Compound; Symmetry; Case; Theory; Remark; Result
BeInGa2SiN5; P1; (1-11) surface; ML-r2SCAN; -; surface formation energy 1.84 J/m^2
tetragonal gallium scandium oxide GaSc5O9; I4/m, No. 87; neutral oxygen vacancy defect, O-rich regime; ML-HSE06; -; formation energy 5.39 eV
monoclinic C16H18FNO2; C2, No. 5; -; ML-r²SCAN+rVV10; -; shear modulus G 4.9 GPa
a-Sb0.53S0.22Te0.17Ga0.08; -; -; ML-r²SCAN with HSE06's shift; "a learned potential made the glass; this method failed a lab check"; predicted Tauc band gap 0.47 eV
In0.125Ga0.875As/In0.25Al0.75As on In0.125Ga0.875As(001); -; -; ML-HSE06 + SOC; this method failed a lab check; valence band offset (In0.125Ga0.875As relative to In0.25Al0.75As) 0.38 eV
triclinic Li2K2SiO4; P-1, No. 2; -; ML-HSE06; -; predicted band gap 5.96 eV
palladium containing dissolved mercury at 400 kelvin; -; -; ML-r2SCAN; -; segregation free energy at grain boundaries (ΔF_seg) -0.26 eV
tetragonal Cs2HgO2 (110) on a tetragonal Ga2Te5 (121) substrate; -; -; ML-r²SCAN+rVV10 with HSE06 band edges; -; valence band offset (Cs2HgO2 relative to Ga2Te5) -0.95 eV
RuPt in contact with a-ZrO2; -; -; ML-r2SCAN; "a learned potential made the glass; this method failed a lab check"; effective work function 4.83 eV
orthorhombic sodium indium oxide NaInO2; Pna2_1, No. 33; -; ML-G0W0 with spin-orbit coupling; -; predicted band gap 3.66 eV
amorphous Ge16S66As18; -; -; ML-r²SCAN with HSE06's shift; "a learned potential made the glass; this method failed a lab check"; predicted Tauc band gap 2.33 eV
cubic Sr3PBr3; I4_132, No. 214; -; ML-r²SCAN+rVV10; -; shear modulus G 15.8 GPa
monoclinic SrC2N4H2; C2/c, No. 15; -; ML-HSE06; -; predicted band gap 5.38 eV
amorphous Sb25Si5Se70; -; -; an ML model of a learned potential; -; mass density ρm 4.78 g/cm3
cubic BAs (111)A on an orthorhombic Ca3GeO (121) substrate; -; -; ML-r²SCAN+rVV10 with HSE06 band edges; -; valence band offset (BAs relative to Ca3GeO) -0.56 eV
triclinic MoPr2PIO10; P1, No. 1; -; ML-HSE06; 4f levels left out; predicted band gap 3.68 eV
a-Si0.58Ga0.27Sr0.15Ox; -; -; ML-r²SCAN+rVV10; a learned potential made the glass; Young's modulus 65 GPa
a-Si0.83Al0.08La0.09Ox; -; -; ML-r²SCAN+rVV10; a learned potential made the glass; Young's modulus 67 GPa
monoclinic iridium gold oxide Ir8Au2O; C2/m, No. 12; (10-1) face; ML-r2SCAN; -; vacuum work function 5.31 eV
TiMn2ReC; P63mc; (11-20) surface; an ML model of the study of adsorption in HSE06 (starting from r²SCAN+rVV10's structures); -; E_ads of CO (HSE06) -2.43 eV
a-Zr0.55Ta0.45Ox; -; -; ML-r²SCAN with HSE06's shift; "a learned potential made the glass; this method failed a lab check"; predicted Tauc band gap 4.81 eV
amorphous Ta47Hf31Si22 oxide; -; -; ML-r²SCAN with HSE06's shift; "a learned potential made the glass; this method failed a lab check"; predicted Tauc band gap 4.97 eV
Sr2GaNbO6; I4/m; W on Nb's site; ML-r²SCAN with HSE06 band edges; further charges may be stable; (+1/0) charge transition level above the VBM 3.92 eV
GeSi; F-43m; Ir on Ge's site, in the growth that favours it most; ML-r²SCAN with HSE06 band edges; further charges may be stable; E_form (EF at midgap) 2.75 eV
rhombohedral zirconium selenide Zr3Se4; R-3, No. 148; vacancy-mediated selenium self-diffusion, path: the easiest; ML-r²SCAN on a learned potential's paths; -; migration energy 1.75 eV
amorphous Ta81Sc16Al3 oxynitride with 40% N; -; -; an ML model of a learned potential; -; mass density ρm 6.09 g/cm3
BiTeS; C2/m; (101) surface, from the bulk band edges; ML-r²SCAN+rVV10; -; ionization energy 5.06 eV
Li3AgAl; P21/m; (112) surface; ML-r2SCAN; -; surface formation energy 0.74 J/m^2
SrTixGe1−xO3 (x = 0.25)/KNbO3 heterostructure (substrate: KTaO3(001)); -; -; an ML model of a dielectric-dependent hybrid + SOC; this method failed a lab check; conduction band offset (KNbO3 relative to SrTi0.25Ge0.75O3) -1.08 eV
TaZnMo; C2/m; neutral Zn vacancy, Zn-rich; ML-r2SCAN; -; formation energy 2.03 eV
AgHg2TlTe4; I-42m; (110) surface; ML-r²SCAN+rVV10; -; surface formation energy 0.30 J/m^2
hexagonal magnesium molybdenum silicide Mg3Mo2Si3; P6_3/mcm, No. 193; (11-22) face; ML-r2SCAN; -; surface formation energy 1.52 J/m^2